Estimates, from a fitted model

ML-estimated band-gap energy [electron volts]
Ge₀.₈Sn₀.₂S (No. 62): 1.45
RbTaSeO₆: 3.91
Ca₂Al₂S₂Se₃ (No. 164): 3.22
lithium indium hafnium selenide (Li₂In₂HfSe₆) (No. 9): 2.00
magnesium copper arsenide (Mg₂Cu₄As₅): 0.87
ZnGa2Se3.76O0.24: 2.48
LiGa(SiSe₃)₂: 2.88
Fe₂CuN₄O₁₀ (No. 14): 2.27